Estimates for ideal, clean interfaces

| formula | theory | remark | work per unit area to separate the interface into two free surfaces [J/m2] |
|---|---|---|---|
| I4/mmm Y$_2$BiO$_2$(101)/Pm$\bar{3}$m CoGa(110) | ML-r²SCAN+rVV10 | - | 1.37 |
| Fm$\bar{3}$m Cu(100)/P6/mmm MgB$_2$(10$\bar{1}$1) | ML-r²SCAN+rVV10 | - | 2.67 |
| Cmcm ScGe(010)/I$\bar{4}$2d SiO$_2$(100) | ML-r²SCAN+rVV10 | this method failed a lab check: work of separation | 2.34 |
| P$\bar{3}$m1 Ag$_2$F(01$\bar{1}$1)/P4/nmm BaHCl(101) | ML-r²SCAN+rVV10 | this method failed a lab check: work of separation | 1.13 |
| P4$_2$/mnm RuO$_2$(100)/Imma BaAg$_2$(112) | ML-r²SCAN+rVV10 | - | 2.37 |
| Fm$\bar{3}$m Fe$_3$Si(111)/Fm$\bar{3}$m Au(100) | ML-r²SCAN+rVV10 | - | 3.34 |
| Fm$\bar{3}$m LiH(100)/Fd$\bar{3}$m CoAl$_2$O$_4$(110) | ML-r²SCAN+rVV10 | - | 0.98 |
| P4/mmm NbRu(101)/C2/m Pt$_3$Si(11$\bar{1}$) | ML-r²SCAN+rVV10 | - | 4.41 |
| I4/m Ti$_5$Te$_4$(100)/P6/mmm MgB$_2$(0001) | ML-r²SCAN+rVV10 | - | 1.97 |
| Fm-3m HfN(100) on Fm-3m YP(100) | ML-r²SCAN+rVV10 | - | 1.31 |
| P6$_3$/mmc Zr(10$\bar{1}$1)/Cmcm BaPd(111) | ML-r²SCAN+rVV10 | - | 2.37 |
| P6$_3$/mmc Lu(0001)/P2$_1$2$_1$2$_1$ BaSiO$_3$(001) | ML-r²SCAN+rVV10 | this method failed a lab check: work of separation | 1.18 |